Q: What does ML-r2SCAN meta-GGA give for Li₃Pt₃I₂ClO₁₈ (Cm)?
A: The me* is 1.9 m0.

Q: What does ML-r²SCAN+rVV10 give for ordered Al₀.₅In₀.₅Ni₂SbO₆ (R3)?
A: The me* is 0.3 m0.

Task: estimate the ML-r²SCAN+U result for LaSmPt₆N₁₆ (P6₃mc).
Answer: me* 1.1 m0

Q: What does ML-r²SCAN+rVV10 give for K₂Ce₂S₅ (Cmce)?
A: The me* is 22 m0.

Q: What does ML-r²SCAN+rVV10 give for SrPbBi₂TiNb₂O₁₂ (I4mm)?
A: The me* is 0.5 m0.

Task: estimate the ML-r²SCAN+rVV10 result for C₁₀H₁₆Ag₂I₄N₄ (P1̄).
Answer: me* 3 m0

Q: What does ML-r²SCAN+U give for Ti2Mn8V5Br16O5 (Amm2)?
A: The me* is 6 m0.

Q: What does ML-r²SCAN+U give for KLi₂MoF₆ (Cm)?
A: The me* is 1.0 m0.

Q: What does ML-r2SCAN meta-GGA give for KSc(CO₃)₂ (C2/c)?
A: The me* is 1.7 m0.

Task: estimate the ML-r²SCAN+rVV10 result for Tl₂PbMnCl₆ (P1̄).
Answer: me* 0.7 m0

Q: What does ML-r²SCAN+rVV10 give for ZnAl₂Te₄ (zinc aluminum telluride) (Pmm2)?
A: The me* is 0.3 m0.

Q: What does ML-r²SCAN+rVV10 give for Ge16H28Cr2N2S22P4 (P-1)?
A: The me* is 5 m0.

Q: What does ML-r²SCAN+rVV10 give for C₁₀H₆O₂N₂F₆ (P1̄)?
A: The me* is 5 m0.

Q: What does ML-r²SCAN+rVV10 give for YCrNbO₇ (R3m)?
A: The me* is 3 m0.

Q: What does ML-r²SCAN+rVV10 give for Tl₃Sr₂TaS₆ (C2/m)?
A: The me* is 1.1 m0.

Task: estimate the ML-r2SCAN meta-GGA result for LaLu3S6 (Pm).
Answer: me* 0.6 m0

Task: estimate the ML-r2SCAN meta-GGA result for Na₃LuF₆ (P6₃22).
Answer: me* 0.6 m0

Task: estimate the ML-r²SCAN+U result for CoHPO₃ (P2₁/m).
Answer: me* 34 m0

Task: estimate the ML-r²SCAN+rVV10 result for Cs8Zn2Fe2Ge2Se8S5 (I-42m).
Answer: me* 8 m0

Q: What does ML-r²SCAN+rVV10 give for C₆H₂S₂Cl₄·3H₂O (P1̄)?
A: The me* is 7 m0.

Q: What does ML-r²SCAN+rVV10 give for AgNpBr6 (Cc)?
A: The me* is 7 m0.

Task: estimate the ML-r2SCAN meta-GGA result for Ca₄Zr₃SnO₁₂ (P1).
Answer: me* 1.1 m0

Q: What does ML-r²SCAN+U give for FeMnIO₆ (P3̄1c)?
A: The me* is 2.3 m0.

Q: What does ML-r2SCAN meta-GGA give for Sr₂YCoO₅ (Imm2)?
A: The me* is 10 m0.